Crystal & Symmetry & Theory & mh* [mₑ] \\
\hline
C14H20O2S & P1, triclinic & ML-r²SCAN+rVV10 & 11.0 \\
CaAg2GeS4 & Pmn21, orthorhombic & ML-r²SCAN+rVV10 & 1.17 \\
C8H6CrO4 & P-1 & ML-r²SCAN+rVV10 & 30.0 \\
KTlGa2I4 & P2/m, monoclinic & ML-r²SCAN+rVV10 & 0.39 \\
Er5(BO3)2Cl9 & C2/c, monoclinic & ML-r2SCAN & 7.3 \\
Sr2Nb2VBiO11 & P-1, triclinic & ML-r2SCAN & 4.6 \\
Cs2Rb5O2Cl3 & R-3, rhombohedral & ML-r²SCAN+rVV10 & 6.1 \\
YIBrCl & C2221, orthorhombic & ML-r²SCAN+rVV10 & 1.56 \\
Rb2KAsF6 & Fm-3m, cubic & ML-r2SCAN & 4.2 \\
LiInBr3 & R3 & ML-r²SCAN+rVV10 & 2.67 \\
Cu2InGaTe4 & I-4 & ML-r2SCAN & 0.47 \\
Ga7Si3B6O24 & R3 & ML-r2SCAN & 7.2 \\